ML estimates for known or invented materials (not calculations)

Calculations on N_O in ErNaO2 (C2/c) with ML-HSE06 (remark: further charges may be stable; 4f levels left out) yield an E(0/-1) - E_VBM of 2.5 eV.

With ML-r²SCAN, we obtain for the dilute limit of Ti doping in Ir (Pm-3n) an enthalpy of dissolution of the solute from its elemental form of -2.9 eV.

Calculations on amorphous Ga0.58Al0.33Ti0.09O1.432N0.075 with ML-r²SCAN (remark: a learned potential made the glass) yield a formation energy E_f of -2.5 eV per atom.

Calculations on scandium(0001) on a CrB-type niobium monoboride (010) substrate with ML-r2SCAN+rVV10 (remark: this method failed a lab check) yield a work of separation W_sep of 3.8 J m⁻².

With ML-r2SCAN+rVV10, we obtain for Bi6Pt6RuNa4 (Im-3m) a predicted Eg of 0.0 eV.

Calculations on double-layer MgO(OH)2 with ML-r2SCAN+rVV10 (remark: this method failed a lab check) yield an ideal work of separation of 0.65 J m⁻².

With ML-r²SCAN, we obtain for Mg2Au4RhGa3 (P-4m2) an enthalpy of formation of -0.4 eV per atom.

With ML-r²SCAN, we obtain for Nb3Au2 on ZnO(0001) a specific interface energy γi of -0.9 J m⁻².